Calculated results with some random noise added

Q: What does approximate r²SCAN give for Geᵢ diffusion in 3C-SiC (No. 216) (charge state 0)?
A: The 3D migration barrier is 1.56 eV.

Q: What does approximate HSE give for S on O's site next to interstitial O in α-quartz SiO2 (P3221)?
A: The binding energy of the complex (neutral pair from neutral constituents, > 0 is attractive) is 2.93 eV.

Q: What does approximate HSE give for interstitial vanadium diffusion in β-Ga₂O₃ (No. 12) (charge state +3, unpaired electrons: 2) (remark: In r2SCAN a form with the displaced host atom further from the guest, or the host further rearranged, lies up to 0.2 eV below the lowest compact form)?
A: The Em along [0 0 1] is 0.81 eV.

Q: What does approximate HSE give for the tin–tin complex (Sn_In–Sn_In) in InP?
A: The binding energy of the complex (Fermi energy at the valence band edge, > 0 is attractive) is -0.3 eV.

Task: estimate the approximate HSE result for Cd on Ga's site next to a vacancy of Ga in wurtzite GaN (P63mc) (remark: Cd_Ga–v_Ga(+1) can rearrange into a lower defect; the host may rearrange around Cd_Ga–v_Ga(+1); Cd_Ga–v_Ga(0) can rearrange into a lower defect; the host may rearrange around Cd_Ga–v_Ga(0); Cd_Ga–v_Ga can rearrange into a lower defect).
Answer: (+/0) defect level above the top of the valence band 1.2 eV

Q: What does approximate HSE give for the carbon–tantalum complex (C_O–Ta_Hf) in monoclinic HfO₂ (No. 14) (remark: the host may rearrange around C_O–Ta_Hf(+5); C_O–Ta_Hf(+5) may not be converged)?
A: The binding energy of the complex (C_O⁴⁺ + Ta_Hf⁺ ⇌ (C_O-Ta_Hf)⁵⁺, > 0 is attractive) is -0.76 eV.

Task: estimate the approximate r²SCAN result for Sn migration by the interstitial mechanism in Y2O3 (Ia-3) (bixbyite, charge 0) (remark: The lowest form's or the saddle's largest moves, in the smaller cell and then in HSE06, add up to over 0.8 Å, so HSE06's value is less sure).
Answer: 3D migration barrier 1.36 eV

Task: estimate the approximate HSE result for the chlorine–yttrium complex (Cl_O–Y_Al) in alpha-Al₂O₃ (No. 167).
Answer: binding energy of the complex (Cl_O⁺ + Y_Al⁰ ⇌ (Cl_O-Y_Al)⁺, > 0 is attractive) 0.43 eV

Q: What does approximate HSE give for O on N's site next to Si on B's site in BN (F-43m)?
A: The binding energy of the complex (neutral pair from neutral constituents, > 0 is attractive) is 2.74 eV.

Task: estimate the approximate HSE result for the boron–zirconium complex (B_Al–Zr_Al) in AlN.
Answer: binding energy of the complex (B_Al⁺ + Zr_Al⁺ ⇌ (B_Al-Zr_Al)²⁺, > 0 is attractive) -0.54 eV

Task: estimate the approximate r²SCAN result for Clᵢ diffusion in rutile SnO₂ (No. 136) (charge state +1).
Answer: Em along [0 0 1] 0.06 eV